Estimated by a model fitted to DFT

- orthorhombic Nb2B3(010)/orthorhombic SrZnO2(100) interface: surrogate r²SCAN+rVV10 (remark: this method failed a lab check: work of separation) work per unit area to separate the interface into two free surfaces 1.92 J/m²
- P4/mmm MnIr(110) on I4/mmm Ba2PbO4(001): surrogate r²SCAN+rVV10 (remark: this method failed a lab check: work of separation) work per unit area to separate the interface into two free surfaces 1.86 J/m²
- I4/mmm NbPd3(001) on Cmc21 BaMgF4(010): surrogate r²SCAN+rVV10 (remark: this method failed a lab check: work of separation) work per unit area to separate the interface into two free surfaces 0.69 J/m²
- I4/m Nb5Te4(100) on Fd-3m YIr2(110): surrogate r²SCAN+rVV10 work per unit area to separate the interface into two free surfaces 1.6 J/m²
- cubic LaRu2(111)/cubic CdTe(111)A interface: surrogate r²SCAN+rVV10 (remark: this method failed a lab check: work of separation) work per unit area to separate the interface into two free surfaces 1.97 J/m²
- perovskite LaLuO3(100)/α-Ge3N4(10-10) interface: surrogate r²SCAN+rVV10 work per unit area to separate the interface into two free surfaces 2.3 J/m²
- orthorhombic Ir2Si(001)/hexagonal HfB2(0001) interface: surrogate r²SCAN+rVV10 work per unit area to separate the interface into two free surfaces 5.67 J/m²
- VC(110) (rock salt type)/Pt3Sn(111) interface: surrogate r²SCAN+rVV10 (remark: this method has passed no lab check, and failed one on pairs that react) reversible work per unit area to separate the interface into two free surfaces 3.69 J/m²
- fcc Cu(110)/hexagonal Sc2O2S(0001) interface: surrogate r²SCAN+rVV10 (remark: this method failed a lab check: work of separation) work per unit area to separate the interface into two free surfaces 0.93 J/m²
- bcc Li(110)/cubic YP(100) interface: surrogate r²SCAN+rVV10 work per unit area to separate the interface into two free surfaces 1.08 J/m²
- L12 VRh3(110)/NaTl-type LiGa(111) interface: surrogate r²SCAN+rVV10 work per unit area to separate the interface into two free surfaces 3.26 J/m²
- monoclinic TaAs2(20-1)/fcc Au(111) interface: surrogate r²SCAN+rVV10 work per unit area to separate the interface into two free surfaces 1.83 J/m²
- monoclinic Bi2Se3O10(100)/monoclinic ZnAs2(100) interface: surrogate r²SCAN+rVV10 work per unit area to separate the interface into two free surfaces 0.55 J/m²
- Cmcm ZrSi2(010) on Fm-3m PaAs(100): surrogate r²SCAN+rVV10 work per unit area to separate the interface into two free surfaces 2.34 J/m²
- rhombohedral Y2C(0001)/orthorhombic Sr2Ge(010) interface: surrogate r²SCAN+rVV10 (remark: this method failed a lab check: work of separation) work per unit area to separate the interface into two free surfaces 1.37 J/m²
- SiO2(111) (α-cristobalite structure)/Zn(0001) interface: surrogate r²SCAN+rVV10 (remark: this method failed a lab check: a work of adhesion's change between two substrates) reversible work per unit area to separate the interface into two free surfaces 0.35 J/m²